Surrogate-model predictions for known or invented materials (not calculations):

According to ML-r2SCAN meta-GGA, NaAlH₄ in #137 has a static dielectric constant κ of 8.4. At the ML-r2SCAN+U and HSE06 level, CuCoF₅ in #15 shows a static dielectric constant κ of 6.7. According to ML-r2SCAN and r2SCAN+rVV10, KLuBr₃ in #147 has a static dielectric constant κ of 7.4. At the ML-r2SCAN and r2SCAN+rVV10 level, Na2LaScSe2S2 in R3m shows a static dielectric constant κ of 16.2. At the ML-r2SCAN meta-GGA level, Lu₃PaO₇ in #62 shows a static dielectric constant κ of 21.5. According to ML-r2SCAN and r2SCAN+rVV10, Ag₃Bi₂AlSe₆ in #5 has a static dielectric constant κ of 23.1. According to ML-r2SCAN0, Sr₄Nb₄ZnO₁₅ in #15 has a static dielectric constant κ of 56.0. According to ML-r2SCAN+rVV10, MgScBeZnB₃S₉ in #5 has a static dielectric constant κ of 9.7. At the ML-r2SCANh level, MgIn₂SnAs₄ in #121 shows a static dielectric constant κ of 13.0. According to ML-PBEsol+U, Ra₂SrPuO₆ in #14 has a static dielectric constant κ of 20.2. At the ML-r2SCAN meta-GGA level, RbTlMo₂O₈ in #29 shows a static dielectric constant κ of 10.8. At the ML-r2SCAN meta-GGA level, Sr₂Ta₂O₇ in #2 shows a static dielectric constant κ of 10.5. At the ML-r2SCANh level, Na₄ZnU₃N₈ in #2 shows a static dielectric constant κ of 20.5. According to ML-r2SCAN meta-GGA, Ca₃Sb₄Te₈As₂Se₄ in #14 has a static dielectric constant κ of 68. At the ML-r2SCAN meta-GGA level, Ba₄Al₆O₁₂Se in #217 shows a static dielectric constant κ of 10.4. At the ML-r2SCAN meta-GGA level, CsLuZnSe₃ in #63 shows a static dielectric constant κ of 10.7.